# Estimates from a network trained on simulations

V15Al in Pm-3m by ML-DFT-r2SCAN → intrinsic resistivity at 300 K 65 μΩ-cm
1L-SnS/NiSi2 (110) by ML-r2SCAN+rVV10 → ideal work of separation (unrelaxed) 0.62 J m⁻²
LaAgO3 in R-3c by ML-DFT-r2SCAN → formation energy -1.88 eV atom⁻¹
BaYCuCoO5 in P4mm by ML-r2SCAN+U (remark: without LO-TO splitting) → highest-frequency Γ mode without LO–TO splitting 639 cm-1
Ag8Sn3MoSe3S5 in R-3m by ML-r2SCAN+rVV10 → bulk modulus B 58 GPa
cubic PdCu3 (111)/trigonal TiS2 (0001) by ML-r2SCAN+rVV10 with HSE06 band edges (remark: this method failed a lab check) → n-type Schottky barrier 0.21 eV
junction between GaSb0.625As0.375 and AlSb on a (001) InP substrate by ML-HSE06 + SOC (remark: this method failed a lab check) → conduction band discontinuity ΔE_c (positive if higher in AlSb) 0.27 eV
PuNi2Ga in Pmma by ML-r2SCAN+rVV10 → estimated band-gap energy 0.00 eV
LuCoGe in Pnma, lutetium–cobalt anti-site defect pair, charge: 0 by ML-DFT-r2SCAN → defect formation energy E_form of a closely spaced antisite pair 2.98 eV
CuAlCrO4 in C2/c by ML-r2SCAN+U → effective mass of a hole (m*_h) 4.0 m_0
MgAg8In2 in C2/m by ML-DFT-r2SCAN → G 24.5 GPa
Ca2Ag(NiO3)2 in C2/m by ML-DFT-r2SCAN → G 52 GPa